A fitted model's guesses for known or invented materials

| crystal | space group | theory | imaginary part of the dielectric constant due to interband transitions at 2 eV |
|---|---|---|---|
| cubic ZrTiCoFe | F-43m | ML-DFT (r2SCAN) | 24 |
| monoclinic NbPd3In2 | Pm | ML-DFT (r2SCAN) | 20 |
| tetragonal Rh4MgGa5 | P4/mmm | ML-DFT (r2SCAN) | 17 |
| orthorhombic Sc3Ir8B6 | Fmmm | ML-DFT (r2SCAN) | 21 |
| trigonal Rh6Ir2Au | P-3m1 | ML-DFT (r2SCAN) | 28 |
| monoclinic Pt2Zn | P2/m | ML-DFT (r2SCAN) | 18 |
| Pd5Zr2Sn | C2 | ML-DFT (r2SCAN) | 19 |
| cubic NiBaIn2 | Fm-3m | ML-DFT (r2SCAN) | 14 |
| rhombohedral As2PoSe2 | R-3m | ML-DFT (r2SCAN) | 44 |
| tetragonal Ba2Cu3AuGa4 | P-4m2 | ML-DFT (r2SCAN) | 15 |
| tetragonal InMoOsSb2 | I-4m2 | ML-DFT (r2SCAN) | 15 |
| orthorhombic CuFeRuIr | Pmmm | ML-DFT (r2SCAN) | 38 |
| orthorhombic Zr2S3 | Cmmm | ML-DFT (r2SCAN) | 3.4 |
| orthorhombic ZrCr2Ge6 | C222 | ML-DFT (r2SCAN) | 35 |
| orthorhombic LaSnSbPd5 | Amm2 | ML-DFT (r2SCAN) | 16 |
| orthorhombic Sc7Nb8Fe16Ge | Pmn21 | ML-DFT (r2SCAN) | 27 |
| La2Fe3RuP4 | P-4m2 | ML-DFT (r2SCAN) | 18 |
| orthorhombic Er6Co2Ga | Immm | ML-DFT (r2SCAN) | 22 |
| orthorhombic ZnY | Cmcm | ML-DFT (r2SCAN) | 12 |
| orthorhombic Li2Pd | Cmcm | ML-DFT (r2SCAN) | 12 |
| tetragonal La2IrAl8 | P4/mmm | ML-DFT (r2SCAN) | 24 |
| tetragonal Pd5SbTe | P4/mmm | ML-DFT (r2SCAN) | 13 |
| monoclinic AgMgSn2Mn4 | P2/m | ML-DFT (r2SCAN) | 18 |
| tetragonal Y15Zr5Pd4Rh16 | P-4m2 | ML-DFT (r2SCAN) | 15 |
| ZrHf3Sb2P2 | P3m1 | ML-DFT (r2SCAN) | 16 |
| monoclinic La3YSn2As3Rh5 | C2/c | ML-DFT (r2SCAN) | 17 |
| hexagonal LuTaB4 | P6/mmm | ML-DFT (r2SCAN) | 21 |
| orthorhombic Na3AlSn3 | Imm2 | ML-DFT (r2SCAN) | 16 |
| cubic ZrAgIrIn | F-43m | ML-DFT (r2SCAN) | 15 |
| TaCr4Rh5 | Pmmm | ML-DFT (r2SCAN) | 29 |
| tetragonal ThAlIr | I-4m2 | ML-DFT (r2SCAN) | 19 |
| tetragonal Zr15Ti4Al7Fe7C12 | P-4m2 | ML-DFT (r2SCAN) | 20 |